Rb$_{3}$Na$_{2}$LiTa$_{2}$O$_{8}$ [C2/c] was studied in ML-r2SCAN meta-GGA, where its effective hole mass equals 12 m_0.
Within ML-r²SCAN+rVV10, K$_{2}$AgAs [Cmcm] is found to have an effective hole mass of 3.0 m_0.
Within ML-r2SCAN meta-GGA, Ba$_{6}$Mg$_{11}$F$_{34}$ [P$\bar{1}$] is found to have an effective hole mass of 22 m_0.
N13H8Br2Te [C2/c] was studied in ML-r²SCAN+rVV10, where its effective hole mass equals 7 m_0.
Within ML-r2SCAN meta-GGA, Ag$_{2}$Nb$_{2}$(P$_{2}$O$_{7}$)$_{3}$ [P6$_{3}$/m] is found to have an effective hole mass of 13 m_0.
Cs4Sr8AlNb10ReO40 [P4/m] was studied in ML-r²SCAN, averaged at 300 K, over all directions, where its average hole effective mass equals 4 m_0.
Within ML-r2SCAN meta-GGA, Rb$_{3}$Ca(CO$_{3}$)(PO$_{4}$) [P2$_{1}$/m] is found to have an effective hole mass of 16 m_0.
Within ML-r2SCAN meta-GGA, CdTeSe$_{4}$ [P1] is found to have an effective hole mass of 0.7 m_0.
Within ML-r²SCAN+rVV10, Ca$_{2}$MgSn$_{3}$Te$_{6}$ [C2/m] is found to have an effective hole mass of 0.26 m_0.
Within ML-r²SCAN+rVV10, NaCa2YCl8 [P2/m] is found to have an effective hole mass of 4 m_0.
Within ML-r²SCAN+U, LiMoO(As2O7) [P212121] is found to have an effective hole mass of 10 m_0.
Cs2Ag2ZrTe4 [C222] was studied in ML-r²SCAN+rVV10, where its effective hole mass equals 0.7 m_0.
Within ML-r²SCAN+rVV10, Ba1 K2 Se4 U1 [P2/m] is found to have an effective hole mass of 2.1 m_0.
CeNd$_{2}$Np$_{3}$Cu$_{6}$S$_{6}$O$_{6}$ [P4mm] was studied in ML-r2SCAN meta-GGA, where its effective hole mass equals 16 m_0.
Ba$_{4}$SiBr$_{4}$ [C2/m] was studied in an ML model of a calculation of effective masses (r²SCAN on HSE06's structure, without spin-orbit coupling), where its average hole effective mass equals 1.7 m_0.
Within ML-r²SCAN+rVV10, MoS3 [C2] is found to have an effective hole mass of 1.5 m_0.
Within ML-r2SCAN meta-GGA, Ba$_{3}$Ga$_{6}$W$_{2}$N$_{12}$ [P$\bar{1}$] is found to have an effective hole mass of 2.7 m_0.
TlBiBr$_{4}$ [C2/c] was studied in ML-r²SCAN+rVV10, where its effective hole mass equals 1.8 m_0.
Within ML-r²SCAN+rVV10, Ni$_{4}$N$_{2}$ClF [R$\bar{3}$m] is found to have an effective hole mass of 1.4 m_0.
C$_{8}$H$_{5}$NOS$_{2}$ [Pna2$_{1}$] was studied in ML-r²SCAN+rVV10, where its effective hole mass equals 6 m_0.
Be$_{2}$GaSi$_{2}$N$_{5}$ [C222$_{1}$] was studied in ML-r2SCAN meta-GGA, where its effective hole mass equals 1.4 m_0.
Ca$_{3}$V$_{2}$O$_{8}$ [C2/m] was studied in ML-r2SCAN meta-GGA, where its effective hole mass equals 3.1 m_0.
Au(SeO$_{3}$)Cl [P$\bar{1}$] was studied in ML-r²SCAN+rVV10, where its effective hole mass equals 4 m_0.
Within ML-r2SCAN meta-GGA, Ba$_{2}$Bi$_{2}$O$_{2}$S$_{3}$ [C2/m] is found to have an effective hole mass of 0.7 m_0.